Crystal; Space group; Case; Functional; Remark; Result
calcium silicon nitride; Pna2_1, no. 33; neutral vacancy on the calcium sublattice, Ca-rich; ML-r2SCAN; -; E_f 6.2 eV
88.3SiO2–10.1Al2O3–1.7P2O5 glass (mol%); -; -; ML-r2SCAN+rVV10; a learned potential made the glass; material density 2.3 g cm⁻³
NbNi3P3; Cmcm, no. 63; -; ML-r2SCAN+rVV10; -; G 78 GPa
W(Pd) alloy at 600 K; -; -; ML-r2SCAN; -; grain-boundary segregation free energy ΔG_seg -1.5 eV
Ba9Co12Te2Cl6O27; P1, no. 1; -; ML-r2SCAN+U; without LO-TO splitting; highest Γ-point phonon frequency 799 cm⁻¹
SrLaOF3; P4/nmm; -; ML-r2SCAN, quasi-harmonic to first order; -; α_V/3 at 300 K (r2SCAN) 16 ppm/°C
Ga3SbAs2; Cc; (11-2) surface; ML-r2SCAN+rVV10; -; ionization potential 5.0 eV
junction between Zn0.5625Cd0.4375S0.75Te0.25 and AlAs1−xPx (x = 0.125) on a (001) AlP substrate; -; -; ML-HSE06+SOC; this method failed a lab check; band offset VBM(first layer) − VBM(second layer) -0.1 eV
In0.3125Al0.3125Ga0.375P/Si on GaAs0.9375Sb0.0625(001); -; -; ML-HSE06+SOC; this method failed a lab check; band offset VBM(first layer) − VBM(second layer) -0.4 eV
silicon; Fd-3m, no. 227; aluminum at a substitutional site; ML-r2SCAN with HSE06 band edges; further charges may be stable; transition level ε(−/0) measured from the VBM 0.1 eV
ThO2(110) (Fm-3m)/LaScO3(100) (Pnma) heterostructure; -; -; ML-r2SCAN+rVV10 with HSE06 band edges; -; band offset VBM(film) − VBM(substrate) -0.1 eV
Sb17Si14Se69 glass; -; -; ML-r2SCAN+D3; a learned potential made the glass; formation energy per atom (ΔE_f) -0.2 eV per atom
junction between Al0.1875In0.8125As0.9375Sb0.0625 and Al0.3125Ga0.6875As0.9375Sb0.0625 on a (110) Ge substrate; -; -; ML-HSE06+SOC; this method failed a lab check; band offset VBM(first layer) − VBM(second layer) 0.4 eV
La2Al3TlFeO10; P-1; -; ML-r2SCAN; -; predicted band gap E_g 0.2 eV
Y8Nb9MgB36; R-3m; (10-14) surface; ML-r2SCAN; -; vacuum work function 3.8 eV
Fm-3m ZrO2(110) on F-43m BAs(110); -; -; ML-r2SCAN+rVV10; this method failed a lab check; W_sep 1.2 J/m^2
InHf2TiS6; P-31m; (0001) surface; ML-r2SCAN+rVV10; -; vacuum work function 4.2 eV
Y9B3SbPt2(11-22) surface; P6_3/mmc, no. 194; -; ML-r2SCAN; -; vacuum work function 3.1 eV
La2ScAlS6; P21/c; Al vacancy; ML-HSE06; further charges may be stable; transition level ε(−/0) measured from the VBM 0.7 eV
SnSi; P2_1, no. 4; -; ML-r2SCAN; -; CBM effective mass 0.27 m_0
PbHfO3/PbTiO3 on KNbO3(001); -; -; an ML model of a dielectric-dependent hybrid+SOC; this method failed a lab check; band offset CBM(second layer) − CBM(first layer) -0.4 eV
Ge46Hf13Zr28Se13 glass; -; -; ML-r2SCAN+rVV10; a learned potential made the glass; Young's modulus E 92 GPa
Ca3Mn2O8; Fddd; (111) surface; ML-r2SCAN+U+rVV10; -; ionization potential 5.3 eV
Zr3NbC2N2; R-3m; -; ML-r2SCAN; -; bulk modulus B_0 265 GPa
K3Rb2In6Sn4Se15; P-3m1, no. 164; -; ML-r2SCAN+rVV10; -; predicted band gap E_g 0.0 eV
ZnIn2Se2S2; P1; at 300 K; ML-r2SCAN+rVV10; -; k_L (no isotope scattering) 6 W m-1 K-1
PrTbRh2; P6_3/m, no. 176; -; ML-r2SCAN; 4f levels left out; predicted band gap E_g 0.0 eV
27.4Al2O3–48.4MgO–24.2SiO2 glass (mol%); -; -; an ML model of a learned potential; -; mass density ρ_m 2.8 g cm⁻³
BaAu2InC; P4/nmm, no. 129; -; ML-r2SCAN; -; bulk modulus B_0 73 GPa
Cu(Ge) alloy at 700 K; -; -; ML-r2SCAN; -; grain-boundary segregation free energy ΔG_seg -0.4 eV
Zr5O2N(001) surface; C2/c, no. 15; -; an ML model of the study of adsorption in HSE06+D4 (starting from r2SCAN's structures); -; energy of adsorption of NH3 from the D4-corrected HSE06 hybrid functional -1.5 eV
amorphous As34Sb23Ge14Se18Te11; -; -; ML-r2SCAN+D3; a learned potential made the glass; predicted E_g (without band tails) 1.2 eV